A machine-learned model estimated all of the following values to approximate the stated functional; they are not calculations or measurements. Some random noise has been added.

Estimated interface segregation energy (referenced to the dopant inside the semiconductor, negative if the best interface site attracts it) for substitutional Zn at the interface of Hf3Si2 on Si (001) (remark: an idealized interface) (surrogate r²SCAN): -1.86 eV.
Here the interface segregation energy for interstitial Al at the Si (001) face beneath a layer of PtGe (remark: an idealized interface) is given by surrogate r²SCAN as -3.0 eV.
For a system consisting of P on Ge's site next to Sr on Ge's site in diamond-cubic Ge (Fd-3m), the surrogate HSE binding energy (positive if they attract) (between neutral defects) is 1.94 eV.
This section concerns the In (101)/ScPO4 (100) stack with 13.2 atoms of S per square nanometre between the layers (remark: this method failed a lab check: a work of adhesion's change between two substrates), whose relaxed separation energy per unit area in surrogate r2SCAN+rVV10 is about 0.4 J/m^2.
We report the surrogate HSE association energy (positive means attraction) for neutral defects for beryllium at a substitutional site adjacent to scandium at a substitutional site (Be_Si–Sc_Si) in diamond cubic Si (Fd-3m) as 2.2 eV.
In the surrogate HSE description of a Pd–W defect pair ($\mathrm{Pd_{Ge}}$–$\mathrm{W_{i}}$) in zinc-blende SiGe (alloy in an ordered configuration), the binding energy of the complex (neutral defects, positive means attraction) is 1.76 eV.
In the surrogate r²SCAN description of the Rh (001)/O-terminated PdCoO2 (0001) junction incorporating Cl at 2/3 monolayer coverage (remark: not checked against measurements), the interfacial work of separation (both surfaces relaxed, impurity retained by the one that binds it more strongly) is 0.1 J/m^2.
If surrogate r2SCAN+rVV10 is used for the interface between CuPd (110) and Mo2N (001) containing F impurities at 8.3e14 cm⁻² (remark: this method has passed no lab check, and failed one on pairs that react), the resulting interfacial work of separation (both surfaces relaxed, impurity retained by the one that binds it more strongly) is 1.2 J/m^2.
Surrogate HSE predicts the binding energy E_b for neutral pair from neutral constituents (positive if bound) for Cl on Ge's site next to interstitial Co in diamond-cubic Ge (Fd-3m) to be 1.8 eV.
Surrogate r²SCAN puts the solute segregation energy (energy with the dopant at its preferred interface site less that with it in the semiconductor) for a single Ta interstitial at the junction of Zn and Si (111) (remark: an idealized interface) at -1.9 eV.
We report the surrogate HSE pair binding energy (neutral pair from neutral constituents, positive means attraction) for Al-site Si neighboring interstitial W in theta-aluminum(III) oxide as 0.0 eV.
For Ag at the Si position complexed with Al at the Ge position in zincblende SiGe (F4̄3m, ordered alloy structure), surrogate HSE gives the binding energy (positive if they attract) (between neutral defects) as 0.46 eV.
Within the surrogate HSE approximation, the pairing energy (neutral defects, energy cost of separating the pair) for the (Be_Ge + Ru_i) complex in zinc blende SiGe (F-43m, long-range-ordered alloy) takes the value 1.8 eV.
Our surrogate r2SCAN+rVV10 estimate of the work of separation after relaxation for the Pd (111)/MoO2 (-101) interface with a sheet density of 3.7e14 Cr atoms per cm² (remark: this method has passed no lab check, and failed one on pairs that react) is 2.33 J/m^2.
The trapping energy (energy released when the neutral cluster binds one more neutral interstitial) that surrogate HSE assigns to Mo at an interstitial site trapped by a vacancy decorated with four N on adjacent substitutional sites in α-Ge is 1.9 eV.
[surrogate r²SCAN] The interfacial segregation energy for Te occupying one Ge site located at the Ge (111)/Lu3Si5 boundary (remark: an idealized interface) is -2.5 eV.
The value we adopt for the surrogate HSE pairing energy (isolated defects minus complex) for neutral defects of Ru on Si's site next to Zr on Ge's site in zinc-blende SiGe (F-43m, an ordered alloy) is about 1.15 eV.
